tetragonal AlPS4 in P-42c, fluorine substituting for sulfur / ML-HSE06 (remark: further charges may be stable) / (0/+) defect level above the top of the valence band: 0.89 eV
monoclinic Ca3Al2P4 in C2/c, carbon substituting for phosphorus / ML-HSE06 (remark: further charges may be stable) / (0/+) defect level above the top of the valence band: 0.01 eV
rhombohedral Ba2CeCd2As4 in R-3m, aluminum substituting for cadmium / ML-HSE06 (remark: further charges may be stable) / (0/+) defect level above the top of the valence band: 0.86 eV
tetragonal CsScO2 in P4/nmm, chlorine substituting for oxygen / ML-r2SCAN with HSE06 band edges (remark: further charges may be stable) / (0/+) defect level above the top of the valence band: 4.48 eV
AlSb in F-43m, C on Sb's site / ML-DD-RSH-CAM (remark: further charges may be stable) / (0/+) defect level above the top of the valence band: 0.01 eV
trigonal InGa6FeO12 in P3m1, antisite indium on the gallium sublattice / ML-HSE06 (remark: further charges may be stable) / (0/+) defect level above the top of the valence band: 0.38 eV
Al12Ge2Sb11P3 in P-43m, P on Al's site / ML-HSE06 (remark: further charges may be stable) / (0/+) defect level above the top of the valence band: 0.69 eV
orthorhombic ZnMoTeO6 in P21212, palladium substituting for zinc / ML-HSE06 (remark: further charges may be stable) / (0/+) defect level above the top of the valence band: 1.24 eV
monoclinic ordered BeGeAs0.5Sb1.5 in C2, antimony-site vacancy / ML-HSE06 (remark: further charges may be stable) / (0/+) defect level above the top of the valence band: 0.06 eV
tetragonal Mg2ZnAs2 in P42mc, arsenic-site vacancy / ML-r2SCAN+rVV10 with HSE06 band edges (remark: further charges may be stable) / (0/+) defect level above the top of the valence band: 0.96 eV
tetragonal TbSF in P4/nmm, zirconium substituting for terbium / ML-HSE06 (remark: further charges may be stable; 4f levels left out) / (0/+) defect level above the top of the valence band: 2.03 eV
triclinic Hg2ZnS3 in P1, dysprosium substituting for zinc / ML-DD-RSH-CAM (remark: further charges may be stable; 4f levels left out) / (0/+) defect level above the top of the valence band: 1.57 eV
MgBaS2 in I-42d, Mg on Ba's site / ML-r2SCAN with HSE06 band edges (remark: further charges may be stable) / (0/+) defect level above the top of the valence band: 0.49 eV
orthorhombic V2O5 in Pnma, molybdenum substituting for vanadium / ML-r2SCAN+rVV10 with HSE06 band edges (remark: further charges may be stable) / (0/+) defect level above the top of the valence band: 2.71 eV
hexagonal AlN in P63mc, titanium substituting for aluminum / ML-HSE06 (remark: further charges may be stable) / (0/+) defect level above the top of the valence band: 3.69 eV
monoclinic BaTi5O11 in P21/c, niobium substituting for titanium / ML-HSE06 (remark: further charges may be stable) / (0/+) defect level above the top of the valence band: 3.85 eV